Li2Ti6O13(010) surface (C2/m, monoclinic), from the bulk band edges by ML-r²SCAN => ionisation energy 7.2 eV
Mg2Ta2O7(010) surface (Cmc21, orthorhombic), from the bulk band edges by ML-r²SCAN => ionisation energy 7.3 eV
VO(AsO4) (P4/n, tetragonal), (001) facet, from the bulk band edges by ML-r2SCAN+rVV10 => ionisation energy 8.9 eV
Li6HgPt2CS10(111) surface (Cm, monoclinic), from the bulk band edges by ML-HSE06 => ionisation energy 5.9 eV
Rb2Te2 (Pbam), (100) surface, from the bulk band edges by ML-r2SCAN+rVV10 => ionisation energy 2.7 eV
AgAl2SbTe2 (I-4m2), (001) surface, from the bulk band edges by ML-r2SCAN+rVV10 => ionisation energy 4.7 eV
Na2Zn2NiH6(101) surface (Pnma, orthorhombic), from the bulk band edges by ML-HSE06 => ionisation energy 4.1 eV
Y2(SeO4)3(10-14) surface (R-3c, rhombohedral), from the bulk band edges by ML-HSE06 => ionisation energy 8.9 eV
Ca2AlNbO6(110) surface (I4/m, tetragonal), from the bulk band edges by ML-HSE06 => ionisation energy 6.2 eV
Ge2Si(0001) surface (P-3m1, trigonal), from the bulk band edges by ML-HSE06 => ionisation energy 4.8 eV
ZnIn4As4Se (R3m), (10-17) surface, from the bulk band edges by ML-r²SCAN => ionisation energy 5.0 eV
HgMoO4(20-1) surface (C2/c, monoclinic), from the bulk band edges by ML-r²SCAN => ionisation energy 7.7 eV
Hf2SnO6(10-12) surface (P-3m1, trigonal), from the bulk band edges by ML-r²SCAN => ionisation energy 7.4 eV
Co3MnSe4(110) surface (P-43m, cubic), from the bulk band edges by ML-HSE06 => ionisation energy 6.0 eV
BaGeO3(01-1) surface (P-1, triclinic), from the bulk band edges by ML-r²SCAN => ionisation energy 6.0 eV
ZrTi6Cr3Ge2O18(10-11) surface (R3, rhombohedral), from the bulk band edges by ML-HSE06 => ionisation energy 5.3 eV
KNbSiO5(100) surface (P21/c, monoclinic), from the bulk band edges by ML-HSE06 => ionisation energy 7.5 eV
C14H10Tl2O6(10-2) surface (P21/c, monoclinic), from the bulk band edges by ML-r2SCAN+rVV10 => ionisation energy 5.6 eV
CaAg2PuCl8 (I4/m), (120) surface, from the bulk band edges by ML-r2SCAN+rVV10 => ionisation energy 6.8 eV
MnAuS(211) surface (Pbca, orthorhombic), from the bulk band edges by ML-r²SCAN => ionisation energy 5.3 eV
Sr3NF3(10-1) surface (P21/m, monoclinic), from the bulk band edges by ML-HSE06 => ionisation energy 3.1 eV
MoGe2O6(11-1) surface (C2/c, monoclinic), from the bulk band edges by ML-HSE06 => ionisation energy 6.9 eV
Na2Mo2O7(100) surface (P-1, triclinic), from the bulk band edges by ML-HSE06 => ionisation energy 8.0 eV
Se10H12FeN6O2PdCr4 (P-1), (011) surface, from the bulk band edges by ML-r2SCAN+rVV10 => ionisation energy 5.1 eV